VGeSi (space group Cmcm), Si–Ge antisite pair, charge: 0 | ML-r2SCAN meta-GGA | energy cost of swapping two nearby atoms 0.1 eV
Pm-3m BaNbO3(100) on F-43m BeTe(100), fit 2 | ML-r2SCAN+rVV10 (remark: this method failed a lab check) | interfacial work of separation 1.6 J/m^2
non-crystalline Ga5Sb16Te79 | an ML model of a learned potential | ρ 5.9 g cm⁻³
non-crystalline (ZrO2)0.45(Al2O3)0.175(TiO2)0.3(Ta2O5)0.075 | ML-r2SCAN+rVV10 (remark: a learned potential made the glass) | ρ 5.0 g cm⁻³
TaFeSb (space group P-1) | ML-r2SCAN meta-GGA (remark: without LO-TO splitting) | highest optical phonon frequency at Γ 285 cm-1
HfTaN3 (space group Cmcm), (001) surface | ML-DFT (PBEsol) | surface energy γ 1.7 J/m^2
TlSn2SiS4 (space group P2/m) | ML-r2SCAN meta-GGA | formation energy -0.4 eV per atom
C20H12ClFO2S (space group P-1) | ML-r2SCAN+rVV10 | hole effective mass 9 m₀
non-crystalline (ZnO)0.489(SnO2)0.375(Ga2O3)0.136 | ML-r2SCAN+rVV10 (remark: a learned potential made the glass) | ρ 6.0 g cm⁻³
Zr4PdMn (space group P4/mcc), (201) surface | ML-r2SCAN meta-GGA | vacuum work function 3.7 eV
hexagonal GaN(11-20)/Al2SbP(100) (P-4m2) [zincblende (110)] junction | ML-r2SCAN+rVV10 with HSE06 band edges | valence-band offset (film minus the substrate) -1.8 eV
Fd-3m LaPt2(100) on F-43m BeSe(110) | ML-r2SCAN+rVV10 (remark: this method failed a lab check) | interfacial work of separation 1.3 J/m^2
interface between Pb(001) and YOF(0001) (rhombohedral oxyfluoride type) | ML-r2SCAN+rVV10 with HSE06 band edges | electron Schottky barrier 2.9 eV
Ba2TbInSe5 (space group Cmc2_1) | ML-HSE06 hybrid DFT (remark: 4f levels left out) | predicted bandgap energy 2.0 eV
non-crystalline (In2O3)0.336(SiO2)0.38(Al2O3)0.124(SnO2)0.161 | ML-r2SCAN+rVV10 (remark: a learned potential made the glass) | ρ 5.1 g cm⁻³
amorphous Ga0.9Sc0.1O0.91Zn0.39 on 4H-SiC | ML-r2SCAN with hybrid band edges (remark: a learned potential made the glass; this method failed a lab check) | CBO (insulator relative to the semiconductor) -1.3 eV